| Formula | Space group | Theory | Remark | Result |
|---|---|---|---|---|
| amorphous B$_{14}$Co$_{77}$P$_9$ alloy | - | ML-DFT-r2SCAN | a learned potential made the glass | per-atom formation energy -0.03 eV/atom |
| barium silver gallium oxide BaAg$_2$GaO$_4$ | I222, #23 | ML-DFT-HSE06 | - | estimated energy gap 0.00 eV |